{"compound": "(001) BaCuO4 surface", "space_group": "P-1", "system": "from the bulk band edges", "method": "ML-r2SCAN meta-GGA", "ionization potential (IP) [eV]": 4.62}
{"compound": "Ba5Fe4O10F2", "space_group": "C2/c", "system": "(001) surface, from the bulk band edges", "method": "ML-HSE06 hybrid DFT", "ionization potential (IP) [eV]": 5.43}
{"compound": "SrCuV2O7 (strontium copper vanadium oxide)", "space_group": "Pnma", "system": "(101) surface, from the bulk band edges", "method": "ML-HSE06 hybrid DFT", "ionization potential (IP) [eV]": 7.99}
{"compound": "Bi4Nb2O11 (bismuth niobium oxide)", "space_group": "P-1", "system": "(101) surface, from the bulk band edges", "method": "ML-r2SCAN meta-GGA", "ionization potential (IP) [eV]": 5.75}
{"compound": "(001) GaInSr2NaCsS6 surface", "space_group": "P-1", "system": "from the bulk band edges", "method": "ML-HSE06 hybrid DFT", "ionization potential (IP) [eV]": 4.81}
{"compound": "CaLu2ZrS6 (calcium lutetium zirconium sulfide)", "space_group": "C2/m", "system": "(11-3) surface, from the bulk band edges", "method": "ML-HSE06 hybrid DFT", "ionization potential (IP) [eV]": 6.38}
{"compound": "(110) DyK3As2S8 surface", "space_group": "C2/c", "system": "from the bulk band edges", "method": "ML-r2SCAN+rVV10", "remark": "4f levels left out", "ionization potential (IP) [eV]": 5.93}
{"compound": "(001) In3CdAsTe4 surface", "space_group": "P1", "system": "from the bulk band edges", "method": "ML-r2SCAN+rVV10", "ionization potential (IP) [eV]": 5.25}
{"compound": "Ba5CoO6 (barium cobalt oxide)", "space_group": "C2/m", "system": "(131) surface, from the bulk band edges", "method": "ML-r2SCAN+U", "ionization potential (IP) [eV]": 3.12}
{"compound": "Ba2CoUO6 (barium cobalt uranium oxide)", "space_group": "Fm-3m", "system": "(110) surface, from the bulk band edges", "method": "ML-r2SCAN meta-GGA", "ionization potential (IP) [eV]": 5.39}
{"compound": "Tl2PbZrS4 (thallium lead zirconium sulfide)", "space_group": "C2/c", "system": "(111) surface, from the bulk band edges", "method": "ML-r2SCAN meta-GGA", "ionization potential (IP) [eV]": 4.56}
{"compound": "LiIn2GaAs2Se2", "space_group": "P-4m2", "system": "(116) surface, from the bulk band edges", "method": "ML-r2SCAN+rVV10", "ionization potential (IP) [eV]": 5.38}
{"compound": "K4MnBr6 (potassium manganese bromide)", "space_group": "R-3c", "system": "(10-14) surface, from the bulk band edges", "method": "ML-r2SCAN+rVV10", "ionization potential (IP) [eV]": 5.53}
{"compound": "Zr2SnO5 (zirconium tin oxide)", "space_group": "Cmcm", "system": "(113) surface, from the bulk band edges", "method": "ML-HSE06 hybrid DFT", "ionization potential (IP) [eV]": 5.70}
{"compound": "RhCrO3", "space_group": "Pnma", "system": "(103) surface, from the bulk band edges", "method": "ML-r2SCAN+U", "ionization potential (IP) [eV]": 5.58}
{"compound": "(100) Sn2H6K3O8P surface", "space_group": "P-1", "system": "from the bulk band edges", "method": "ML-HSE06 hybrid DFT", "ionization potential (IP) [eV]": 5.52}
{"compound": "PbZr3S7 (lead zirconium sulfide)", "space_group": "P21/m", "system": "(101) surface, from the bulk band edges", "method": "ML-HSE06 hybrid DFT", "ionization potential (IP) [eV]": 6.01}
{"compound": "Cd(IO3)2", "space_group": "P21/c", "system": "(011) surface, from the bulk band edges", "method": "ML-HSE06 hybrid DFT", "ionization potential (IP) [eV]": 7.99}
{"compound": "(001) Zn2SiSe4 surface", "space_group": "P-42m", "system": "from the bulk band edges", "method": "ML-r2SCAN+rVV10", "ionization potential (IP) [eV]": 5.53}
{"compound": "Ba4PtTi2O10 (barium platinum titanium oxide)", "space_group": "Cmce", "system": "(001) surface, from the bulk band edges", "method": "ML-r2SCAN meta-GGA", "ionization potential (IP) [eV]": 5.39}
{"compound": "(101) ordered Al0.5Ga0.5P surface", "space_group": "P-4m2", "system": "from the bulk band edges", "method": "ML-r2SCAN meta-GGA", "ionization potential (IP) [eV]": 5.59}
{"compound": "(110) tin diselenide surface", "space_group": "Pa-3", "system": "from the bulk band edges", "method": "ML-HSE06 hybrid DFT", "ionization potential (IP) [eV]": 4.93}
{"compound": "CuZrF6", "space_group": "R-3", "system": "(10-14) surface, from the bulk band edges", "method": "ML-r2SCAN meta-GGA", "ionization potential (IP) [eV]": 8.07}
{"compound": "Ba2MnSiO6", "space_group": "I4/mmm", "system": "(001) surface, from the bulk band edges", "method": "ML-r2SCAN+U", "ionization potential (IP) [eV]": 4.00}